ML estimates for materials that may not exist (not calculations).

## Al3Na7N2 (space group Cmmm)
ML-r2SCAN results
permittivity at 633 nm (ε2): 6.7

## Al2PdMgBa (space group Imm2)
ML-r2SCAN results
permittivity at 633 nm (ε2): 17.0

## Fe2Al6ScHf7Si6 (space group I4mm)
ML-r2SCAN results
permittivity at 633 nm (ε2): 21.1

## RhPdMo (space group Imm2)
ML-r2SCAN results
permittivity at 633 nm (ε2): 40.3

## Hg7Sr14SbP7 (space group P21/m)
ML-r2SCAN+rVV10 results
permittivity at 633 nm (ε2): 9.5

## BaY2WTe6 (space group Fm-3m)
ML-r2SCAN results
permittivity at 633 nm (ε2): 4.9

## Sc4AsS2 (space group Cmcm)
ML-r2SCAN results
permittivity at 633 nm (ε2): 10.9

## Mo3C2 (space group R-3c)
ML-r2SCAN results
permittivity at 633 nm (ε2): 26.4

## Cd2AsH (space group R-3m)
ML-r2SCAN+rVV10 results
permittivity at 633 nm (ε2): 9.5

## NiCa3Ba (space group Pm-3m)
ML-r2SCAN results
permittivity at 633 nm (ε2): 11.5

## Zn5Ag4Ir (space group P4/mmm)
ML-r2SCAN results
permittivity at 633 nm (ε2): 10.2

## TiHfP (space group I4/mmm)
ML-r2SCAN results
permittivity at 633 nm (ε2): 21.0

## Ba2NiIrZn6 (space group R-3m)
ML-r2SCAN results
permittivity at 633 nm (ε2): 12.1

## AgNiCa2As2 (space group P-6m2)
ML-r2SCAN results
permittivity at 633 nm (ε2): 6.6

## NbTi3Te6 (space group R-3)
ML-r2SCAN results
permittivity at 633 nm (ε2): 11.0

## Ga6CuPdBa2 (space group R-3m)
ML-r2SCAN results
permittivity at 633 nm (ε2): 25.8

## SrMg7Ag5 (space group Imm2)
ML-r2SCAN results
permittivity at 633 nm (ε2): 6.0

## Fe13Mn3 (space group Amm2)
ML-r2SCAN results
permittivity at 633 nm (ε2): 19.3

## Ga2InLa6O3 (space group C2/m)
ML-r2SCAN results
permittivity at 633 nm (ε2): 15.3

## RhRu2Ag2ZnLa4 (space group P21/m)
ML-r2SCAN results
permittivity at 633 nm (ε2): 22.0

## ZnNi8 (space group I4/mmm)
ML-r2SCAN results
permittivity at 633 nm (ε2): 20.9

## La2Ni2Ge3As3 (space group R3m)
ML-r2SCAN results
permittivity at 633 nm (ε2): 19.7

## V6KSi8O24 (space group C2/m)
ML-r2SCAN results
permittivity at 633 nm (ε2): 0.1

## Al11Mg18 (space group Cm)
ML-r2SCAN results
permittivity at 633 nm (ε2): 23.0

## Zn12Sr2Si7 (space group P-6)
ML-r2SCAN results
permittivity at 633 nm (ε2): 32.4

## IrMo (space group P-62m)
ML-r2SCAN results
permittivity at 633 nm (ε2): 34.7

## Ni2CoMgN (space group P4/mmm)
ML-r2SCAN results
permittivity at 633 nm (ε2): 12.8

## HfBi4Ge5 (space group Immm)
ML-r2SCAN results
permittivity at 633 nm (ε2): 28.0

## Pd2Mg7 (space group P-31m)
ML-r2SCAN results
permittivity at 633 nm (ε2): 16.9

## NbPdAs8 (space group R3)
ML-r2SCAN+rVV10 results
permittivity at 633 nm (ε2): 23.7

## FeNiPo4 (space group C2/m)
ML-r2SCAN+rVV10 results
permittivity at 633 nm (ε2): 21.8

## Ga2KSrSi2 (space group P63/mmc)
ML-r2SCAN results
permittivity at 633 nm (ε2): 7.5